{"compound": "Sr2CuO2F", "space_group": "P-1", "method": "ML-DFT-r2SCAN", "largest phonon DOS gap [cm⁻¹]": 102}
{"compound": "monoclinic LiSbO2", "space_group": "No. 15", "method": "ML-r²SCAN+rVV10", "largest phonon DOS gap [cm⁻¹]": 9}
{"compound": "BaIn2CrF8", "space_group": "P-1", "method": "ML-r²SCAN+U", "largest phonon DOS gap [cm⁻¹]": 19}
{"compound": "tetragonal Na2SrZrAl2V4O17", "space_group": "No. 125", "method": "ML-DFT-r2SCAN", "largest phonon DOS gap [cm⁻¹]": 165}
{"compound": "rhombohedral CaSb2P2", "space_group": "No. 166", "method": "ML-r²SCAN+rVV10", "largest phonon DOS gap [cm⁻¹]": 37}
{"compound": "TlNbV2O8", "space_group": "Pmn21", "method": "ML-DFT-r2SCAN", "largest phonon DOS gap [cm⁻¹]": 174}
{"compound": "KLi2BO3", "space_group": "Pnma", "method": "ML-DFT-r2SCAN", "largest phonon DOS gap [cm⁻¹]": 249}
{"compound": "tetragonal K2SrNb4O12", "space_group": "No. 125", "method": "ML-DFT-r2SCAN", "largest phonon DOS gap [cm⁻¹]": 96}
{"compound": "monoclinic indium metaphosphate", "space_group": "No. 9", "method": "ML-DFT-r2SCAN", "largest phonon DOS gap [cm⁻¹]": 147}
{"compound": "monoclinic Cu2CdSnTe3Se", "space_group": "No. 8", "method": "ML-r²SCAN+rVV10", "largest phonon DOS gap [cm⁻¹]": 7}
{"compound": "LiBaPuSe3", "space_group": "Cmcm", "method": "ML-r²SCAN+rVV10", "largest phonon DOS gap [cm⁻¹]": 94}
{"compound": "CsCuSe", "space_group": "P4/nmm", "method": "ML-DFT-r2SCAN", "largest phonon DOS gap [cm⁻¹]": 8}
{"compound": "rhombohedral NiHf6O13", "space_group": "No. 148", "method": "ML-r²SCAN+U", "largest phonon DOS gap [cm⁻¹]": 14}
{"compound": "Cs2PbUS4", "space_group": "R3m", "method": "ML-r²SCAN+rVV10", "largest phonon DOS gap [cm⁻¹]": 30}
{"compound": "monoclinic RuNb2O6", "space_group": "No. 15", "method": "ML-r²SCAN+U", "largest phonon DOS gap [cm⁻¹]": 5}
{"compound": "tetragonal RhCrGeO6", "space_group": "No. 102", "method": "ML-r²SCAN+U", "largest phonon DOS gap [cm⁻¹]": 36}